According to ML-r²SCAN+rVV10, BL MnVTe4 (remark: this method failed a lab check) has a work of separation of 0.404 J/m².
At the ML-r2SCAN level, the (312) surface of Co6FeGa [Pm-3] shows a work function of 4.49 eV.
At the ML-HSE06 level, Cu2K4FrAs2Cl13 [C222_1] shows an estimated band gap of 2.77 eV.
According to ML-r²SCAN+rVV10, a film of Ti3SiC2(0001) [P6_3/mmc] on Bi(0001) [R-3m], coincidence cell 4 (remark: this method failed a lab check) has a work of separation of 2.01 J/m².
According to ML-r2SCAN, Zn in dilute solid solution in bct indium has a heat of solution from its element of 0.41 eV.
At the ML-r2SCAN level, RhPt4Sn12InN4 [P-3m1] shows a formation energy of -0.21 eV/atom.
According to ML-r2SCAN, paired Pd-on-Ru and Ru-on-Pd antisites in Ru7PdBi3O19 [Cmmm] (charge: 0) has an energy to exchange two nearby atoms of 0.46 eV.
According to ML-r2SCAN, Pd5In6TlYb [Cmcm] has an estimated band gap of 0.00 eV.
At the ML-r2SCAN level, CoCu2GeSe4 [I-42m] (at 300 K) shows an isotopically pure lattice thermal conductivity of 7.8 W/(m K).
According to ML-r²SCAN with HSE06 band edges, a C atom occupying a Si lattice site in wurtzite-stannite CdCu2SiSe4 (in the growth that favours it most) (remark: further charges may be stable) has a formation energy with Fermi level in mid gap of 2.77 eV.
At the ML-r²SCAN+rVV10 level, Si3Sb4 [R-3m] shows an estimated band gap of 0.00 eV.
At the ML-PBEsol level, YSc2AgN [P4/mmm] shows a resistivity at 300 K of 47 μΩ cm.